crystal; symmetry; system; theory; remark; result
a-Ge26Sb7Te6Se61 (at.%); -; -; ML-r²SCAN+rVV10; a learned potential made the glass; average number of nearest neighbors per atom 2.6
HGaO2; #2; -; ML-r²SCAN; -; estimated derivative of the band gap with respect to ln V -7.17 eV
Mn(SCN)2; #34; -; ML-r²SCAN+rVV10 and PBEsol+U; -; integrated molar absorption coefficient of the strongest IR band 1755 km/mol
Sr4TlSi3; #25; -; ML-r²SCAN; -; density of states at the Fermi energy 0.248 per eV per atom
CrFe2PN; #123; -; ML-r²SCAN; -; imaginary part of the dielectric constant due to interband transitions at 1.5 eV 26.7
PuLa2CLu2O6; #12; -; ML-r²SCAN; -; longitudinal elastic wave velocity (vl) 5.11 km s⁻¹
Sr6Sn2NF; #14; -; ML-r²SCAN+rVV10; -; elastic anisotropy (universal index) 0.074
SnNbMoO6; #102; at a temperature of 300 K; ML-r²SCAN+U; -; phonon thermal diffusivity 5.4 mm²/s
N18H48Fe4Rh; #146; -; ML-r²SCAN; -; bandgap (r2SCAN, SOC not included) 1.43 eV
BaCaPdNi; Amm2; -; ML-r²SCAN; -; reflectivity at 550 nm 47.4 %
LaY4In5; #123; -; ML-r²SCAN; -; negative of the ratio of the real to the imaginary part of the permittivity at 633 nm 0.15
CeTiO4; #2; -; ML-r²SCAN; -; maximum longitudinal phonon frequency at the Gamma point 800 1/cm
Li14As2O3N6; #147; at a temperature of 300 K; ML-r²SCAN; -; median speed of heat-carrying phonons 4.91 km s⁻¹
Ti4CuSnC2; #187; -; ML-r²SCAN; -; estimated band gap including spin-orbit coupling 0.00 eV
Cu5Te4; P21/c; -; ML-r²SCAN; -; lowest bulk plasmon energy 16.1 eV
CaZr6Cl14; #64; -; ML-r²SCAN+rVV10; -; 11 component of the elastic stiffness tensor in Voigt notation 50 GPa